Surrogate-model predictions for possibly hypothetical materials (not first-principles results).

According to ML-r²SCAN+U, lithium vanadyl phosphate (P2/m, monoclinic) has a modulus of rigidity of 62 GPa.
At the ML-r2SCAN meta-GGA level, NiCuAl(0001) (P3m1, trigonal) shows a workfunction of 4.5 eV.
At the ML-r²SCAN+rVV10 level, amorphous B72Ta21Zr7 oxide (remark: a learned potential made the glass) shows a formation energy E_f of -2.7 eV per atom.
According to ML-r2SCAN meta-GGA, a neutral Ba vacancy in Ba4Nb2WO12 (R3m) (Ba-rich) has an energy of formation of 9.5 eV.
According to an ML model of the study of adsorption in HSE06 (starting from r²SCAN's structures), the (100) surface of ZnIn2O4 (Fd-3m) has a ΔE_ads(OH) at the HSE06 level of 1.8 eV.
According to ML-r²SCAN with HSE06 band edges, substitutional carbon on the phosphorus site in zinc silicon phosphide (I-42d, tetragonal) (defect formation energy minimized over growth conditions) (remark: further charges may be stable) has a defect formation energy with E_F halfway between the VBM and CBM of 1.5 eV.
According to ML-r²SCAN+rVV10, BeZn3Cd4Te8 (P3m1, trigonal) has an E_f of -0.5 eV per atom.
At the ML-r²SCAN+rVV10 level, R-3m Y2C(0001) on a Pnnm In4Te3(010) substrate (remark: this method failed a lab check) shows an ideal work of separation of 1.7 J/m².
According to ML-RPBE, Ni3RuB3(1 3 0) (Cmcm, orthorhombic) has a ΔE_ads(CO) at the RPBE level of -1.6 eV.
At the ML-r²SCAN+rVV10 with HSE06 band edges level, an I4/mmm Sr2ZnN2(001)/Pna2_1 ZnCl2(010) stack shows a valence band offset ΔE_v (positive if lower in the substrate) of 4.0 eV.
At the ML-r2SCAN meta-GGA level, CTiN2(10-11) (P6_3/mmc, hexagonal) shows a γ_surf of 0.8 J/m².
At the ML-r²SCAN+U level, CCoOsO4 (Pnma, orthorhombic) shows an estimated electronic band gap of 1.1 eV.
According to ML-HSE06 + spin-orbit coupling, the AlAs/AlAs1−xSbx (x = 0.125) heterojunction, (110) orientation, at the in-plane lattice constant of Ge (remark: this method failed a lab check) has a conduction band offset ΔE_c (positive if lower in the first layer) of -0.1 eV.
At the ML-HSE06 + spin-orbit coupling level, the In0.3125Ga0.6875As0.6875Sb0.3125/Zn0.1875Cd0.3125Mg0.5Se heterojunction, (001) orientation, at the in-plane lattice constant of GaSb (remark: this method failed a lab check) shows a valence band offset ΔE_v (positive if lower in the second layer) of 1.5 eV.
At the ML-r²SCAN+rVV10, quasi-harmonic to first order level, Na3Mn2US6 (C2/m, monoclinic) shows an α_V/3 at 300 K (r2SCAN) of 20 10⁻⁶/K.
According to ML-r2SCAN meta-GGA, N in hcp Co at 550 K has a free energy change per solute atom on segregation from the bulk to grain boundaries of -0.5 eV.
According to ML-r2SCAN meta-GGA, CsSbO3 (P21/c) (temperature: 300) has an isotropic average of the lattice thermal conductivity tensor at 300 K without isotopic disorder (phonon Boltzmann equation, r2SCAN meta-GGA) of 1.2 W/(m·K).
At the ML-r2SCAN meta-GGA level, MgPt (P4/mmm, tetragonal) shows a resistivity ρ at 300 K of 3.1 μΩ·cm.
According to ML-r²SCAN+D3, As21Te71Se8 glass (remark: a learned potential made the glass) has an energy of formation of 0.1 eV per atom.
According to ML-r2SCAN meta-GGA, Ti7Sb2Te2 (Imm2, orthorhombic) has a modulus of rigidity of 49 GPa.
According to ML-r2SCAN meta-GGA, BeSb2O6 (P4_2/mnm, tetragonal) has an electron band mass of 0.3 m0.
At the ML-r²SCAN with HSE06 band edges level, substitutional silver on the beryllium site in Be5Zn6Cd9Se20 (I-42m, tetragonal) (defect formation energy minimized over growth conditions) (remark: further charges may be stable) shows a defect formation energy with E_F halfway between the VBM and CBM of 0.3 eV.
At the ML-r2SCAN meta-GGA level, Y4RhAl (F-43m, cubic) shows an intraband plasma frequency of 1.2 eV.
At the ML-r2SCAN meta-GGA level, Mo3Pd7 (R3m) shows a bulk modulus B_0 of 221 GPa.